Machine-learning estimates, not calculations

Q: What does estimated HSE06 give for C substituting for N paired with a F_N substitution in wurtzite GaN?
A: The equilibrium binding energy at the conduction band's bottom is 0.42 eV.